compound & method & remark & gate threshold voltage shift [V] \\
\hline
SiO$_2$/HfO$_2$ (amorphous, oxide dipole layer with Mg/Sc = 75/25) & ML-DFT-r2SCAN & a learned potential made the glass; this method failed a lab check; the HfO2 is largely crystalline & -0.312 \\
SiO$_2$/HfO$_2$ (amorphous, oxide dipole layer with Sr/Ho = 75/25) & ML-DFT-r2SCAN & a learned potential made the glass; this method failed a lab check; the HfO2 is largely crystalline & -0.992 \\
SiO$_2$/HfO$_2$ (amorphous, oxide dipole layer with Gd/Tl = 75/25) & ML-DFT-r2SCAN & a learned potential made the glass; this method failed a lab check; the HfO2 is largely crystalline & -0.635 \\
amorphous SiO2/HfO2 with an oxide layer of 50% Nd and 50% Lu & ML-DFT-r2SCAN & a learned potential made the glass; this method failed a lab check; the HfO2 is largely crystalline & -0.416 \\
amorphous SiO2/HfO2 with an oxide layer of 75% La and 25% Sn & ML-DFT-r2SCAN & a learned potential made the glass; this method failed a lab check; the HfO2 is largely crystalline & -0.525 \\
amorphous SiO2/HfO2 with an oxide layer of 75% La and 25% Ca & ML-DFT-r2SCAN & a learned potential made the glass; this method failed a lab check; the HfO2 is largely crystalline & -0.736 \\
SiO$_2$/HfO$_2$ (amorphous, oxide dipole layer with Mg/Ta = 50/50) & ML-DFT-r2SCAN & a learned potential made the glass; this method failed a lab check; the HfO2 is largely crystalline & -0.162 \\
SiO$_2$/HfO$_2$ (amorphous, oxide dipole layer with C/Ti = 75/25) & ML-DFT-r2SCAN & a learned potential made the glass; this method failed a lab check; the HfO2 is largely crystalline & -0.407 \\
SiO$_2$/HfO$_2$ (amorphous, oxide dipole layer with Be/Ti = 50/50) & ML-DFT-r2SCAN & a learned potential made the glass; this method failed a lab check; the HfO2 is largely crystalline & 0.030 \\
amorphous SiO2/HfO2 with an oxide layer of 50% Ce and 50% Th & ML-DFT-r2SCAN & a learned potential made the glass; this method failed a lab check; the HfO2 is largely crystalline & -0.456 \\
amorphous SiO2/HfO2 with an oxide layer of 75% Ta and 25% Hg & ML-DFT-r2SCAN & a learned potential made the glass; this method failed a lab check; the HfO2 is largely crystalline & -0.520 \\
a-SiO$_2$/a-HfO$_2$ (Y oxide layer, 10.9×10¹⁴ cations cm⁻²) & ML-DFT-r2SCAN & a learned potential made the glass; this method failed a lab check; the HfO2 is largely crystalline & -0.389 \\
amorphous SiO2/HfO2 with an oxide layer of 50% C and 50% Y, at 3.6×10¹⁴ cations/cm² & ML-DFT-r2SCAN & a learned potential made the glass; this method failed a lab check; the HfO2 is largely crystalline & -0.421 \\
amorphous SiO$_2$–HfO$_2$ dielectric stack incorporating an interlayer of strontium oxide & ML-DFT-r2SCAN & a learned potential made the glass; this method failed a lab check; the HfO2 is largely crystalline & -1.148 \\
SiO$_2$/HfO$_2$ (amorphous, oxide dipole layer with Ti/Y = 75/25) & ML-DFT-r2SCAN & a learned potential made the glass; this method failed a lab check; the HfO2 is largely crystalline & -0.119 \\
SiO$_2$/HfO$_2$ (amorphous, oxide dipole layer with Ta/Mg = 75/25) & ML-DFT-r2SCAN & a learned potential made the glass; this method failed a lab check; the HfO2 is largely crystalline & -0.155 \\
SiO$_2$/HfO$_2$ (amorphous, oxide dipole layer with Pm/La = 75/25) & ML-DFT-r2SCAN & a learned potential made the glass; this method failed a lab check; the HfO2 is largely crystalline & -0.580 \\
SiO$_2$/HfO$_2$ (amorphous, oxide dipole layer with Tb/Ta = 75/25) & ML-DFT-r2SCAN & a learned potential made the glass; this method failed a lab check; the HfO2 is largely crystalline & -0.288 \\
amorphous SiO2/HfO2 with an oxide layer of 75% Lu and 25% Tc & ML-DFT-r2SCAN & a learned potential made the glass; this method failed a lab check; the HfO2 is largely crystalline & -0.218 \\
SiO$_2$/HfO$_2$ (amorphous, oxide dipole layer with Lu/Pr = 75/25) & ML-DFT-r2SCAN & a learned potential made the glass; this method failed a lab check; the HfO2 is largely crystalline & -0.337 \\
SiO$_2$/HfO$_2$ (amorphous, oxide dipole layer with Tc/Sn = 75/25) & ML-DFT-r2SCAN & a learned potential made the glass; this method failed a lab check; the HfO2 is largely crystalline & -0.147 \\
amorphous SiO2/HfO2 with an oxide layer of 75% V and 25% Ge & ML-DFT-r2SCAN & a learned potential made the glass; this method failed a lab check; the HfO2 is largely crystalline & -0.189 \\
amorphous SiO2/HfO2 with an oxide layer of 75% In and 25% Ac & ML-DFT-r2SCAN & a learned potential made the glass; this method failed a lab check; the HfO2 is largely crystalline & -0.323 \\
a-SiO$_2$/a-HfO$_2$ interface with Be–Mg oxide interlayer (cation ratio 50:50, total cation dose 10.9×10¹⁴ cm⁻²) & ML-DFT-r2SCAN & a learned potential made the glass; this method failed a lab check; the HfO2 is largely crystalline & -0.148 \\
SiO$_2$/HfO$_2$ (amorphous, oxide dipole layer with Na/Ti = 75/25) & ML-DFT-r2SCAN & a learned potential made the glass; this method failed a lab check; the HfO2 is largely crystalline & -1.326 \\
amorphous SiO2/HfO2 with an oxide layer of 75% La and 25% Nd & ML-DFT-r2SCAN & a learned potential made the glass; this method failed a lab check; the HfO2 is largely crystalline & -0.631 \\
SiO$_2$/HfO$_2$ (amorphous, oxide dipole layer with Ce/Yb = 50/50) & ML-DFT-r2SCAN & a learned potential made the glass; this method failed a lab check; the HfO2 is largely crystalline & -0.345 \\
SiO$_2$/HfO$_2$ (amorphous, oxide dipole layer with Ba/Ag = 75/25) & ML-DFT-r2SCAN & a learned potential made the glass; this method failed a lab check; the HfO2 is largely crystalline & -1.344 \\
SiO$_2$/HfO$_2$ (amorphous, oxide dipole layer with Ta/Y = 75/25) & ML-DFT-r2SCAN & a learned potential made the glass; this method failed a lab check; the HfO2 is largely crystalline & -0.167 \\
a-SiO$_2$/a-HfO$_2$ interface with Dy–In oxide interlayer (cation ratio 50:50, total cation dose 3.6×10¹⁴ cm⁻²) & ML-DFT-r2SCAN & a learned potential made the glass; this method failed a lab check; the HfO2 is largely crystalline & -0.249 \\
SiO$_2$/HfO$_2$ (amorphous, oxide dipole layer with Ca/Sm = 75/25) & ML-DFT-r2SCAN & a learned potential made the glass; this method failed a lab check; the HfO2 is largely crystalline & -0.793 \\
amorphous SiO2/HfO2 with an oxide layer of 75% Nb and 25% V & ML-DFT-r2SCAN & a learned potential made the glass; this method failed a lab check; the HfO2 is largely crystalline & -0.276 \\